Compound  Space group  System  Method  Remark  Result
EuHCl homobilayer  -  -  ML-r2SCAN+rVV10  this method failed a lab check  work of separation 0.36 J/m²
hexagonal Zr3Ti14Si2As13  P63mc, No. 186  -  ML-r2SCAN  without LO-TO splitting  highest zone-center phonon 395 cm⁻¹
InGa3N4(010) (Cm) [wurtzite (11-20)] on top of Bi4Ge3O12(100) (I-43d)  -  -  ML-r2SCAN+rVV10  this method failed a lab check  work of separation 1.5 J/m²
monoclinic Ca4BeCl8  C2/m, No. 12  -  ML-r2SCAN+rVV10  -  estimated band gap 2.8 eV
monoclinic Tl5PaO5  C2/m, No. 12  -  ML-r2SCAN+rVV10  -  electron effective mass 0.5 electron masses
amorphous B77P14Y9 oxide  -  -  ML-r2SCAN+rVV10  a learned potential made the glass  formation energy -2.6 eV/atom
monoclinic Na2ZnGeTe4  Pc, No. 7  temperature: 300  ML-r2SCAN  -  mean lattice thermal conductivity with one isotope of each element at 300 K by the Boltzmann equation in r2SCAN 0.5 W/(m K)
triclinic Sc15TaW16N48  P1, No. 1  -  ML-HSE06  -  estimated band gap 0.6 eV